{"compound": "YIrSi3", "space_group": "I4mm", "method": "ML-r2SCAN", "Drude plasma energy (maximum over directions) [eV]": 4.38}
{"compound": "Ca2RhAu6", "space_group": "P-3m1, #164", "method": "ML-r2SCAN", "Drude plasma energy (maximum over directions) [eV]": 4.41}
{"compound": "Ca3Rh2Ga2", "space_group": "P3m1, #156", "method": "ML-r2SCAN", "Drude plasma energy (maximum over directions) [eV]": 4.07}
{"compound": "Y3BSe2", "space_group": "Fddd, #70", "method": "ML-r2SCAN", "Drude plasma energy (maximum over directions) [eV]": 1.18}
{"compound": "Sc2Ir5SiB2", "space_group": "P4/mbm, #127", "method": "ML-r2SCAN", "Drude plasma energy (maximum over directions) [eV]": 5.75}
{"compound": "Sc4Co4Ga", "space_group": "C2/m, #12", "method": "ML-r2SCAN", "Drude plasma energy (maximum over directions) [eV]": 2.58}
{"compound": "HfWSi", "space_group": "Pnma", "method": "ML-r2SCAN", "Drude plasma energy (maximum over directions) [eV]": 3.65}
{"compound": "La5Ca4Mg", "space_group": "P4/mmm", "method": "ML-r2SCAN", "Drude plasma energy (maximum over directions) [eV]": 2.41}